| Formula | Symmetry | Functional | Remark | Top optical phonon [cm⁻¹] |
|---|---|---|---|---|
| CaCdS2 | P-4m2 | ML-r²SCAN | without LO-TO splitting | 301 |
| Cs6Sr3BeMoO10 | P-1 | ML-HSE06 | without LO-TO splitting | 848 |
| Na4RuH6 | R-3c | ML-r²SCAN | without LO-TO splitting | 1691 |
| YbAlO3 | P-1 | ML-PBE0 | without LO-TO splitting | 819 |
| V3Si | P42/n | ML-r²SCAN | without LO-TO splitting | 450 |
| NaDyO2 | I41/amd | ML-r²SCAN | without LO-TO splitting | 444 |
| K4Sr7Zn7Te8O12 | Pm | ML-r²SCAN | without LO-TO splitting | 638 |
| Ti2Si7Sn3N14 | P-1 | ML-r²SCAN | without LO-TO splitting | 1086 |
| Cu4B4SSe7 | P2 | ML-HSE06 | without LO-TO splitting | 686 |
| Y2S3 | C2/m | ML-r²SCAN | without LO-TO splitting | 324 |
| CuCo(SiO4)2 | P21/m | ML-r2SCAN+U | without LO-TO splitting | 1114 |
| Sr4Hf5Fe2Te2O10 | Cm | ML-r2SCAN+rVV10 | without LO-TO splitting | 715 |